Estimates for ideal, clean interfaces

ML-r2SCAN+rVV10 predicts that AgAlTe₂(101) (I4̄2d) covered by CuAu₃(110) (Pm3̄m) (remark: this method failed a lab check: work of separation) has an interfacial work of separation of 1.29 J/m^2.
ML-r2SCAN+rVV10 predicts that YPt₃(111) (Pm3̄m) covered by Mo₃Ge(111) (Pm3̄n) has an interfacial work of separation of 3.71 J/m^2.
ML-r2SCAN+rVV10 predicts that AgCoO₂(101̄0) (P6₃/mmc) covered by SrTl(110) (Pm3̄m) (remark: this method failed a lab check: work of separation) has an interfacial work of separation of 1.57 J/m^2.
ML-r2SCAN+rVV10 predicts that NdCd(100) (Pm3̄m) covered by Zr₅Te₄(110) (I4/m) has an interfacial work of separation of 1.62 J/m^2.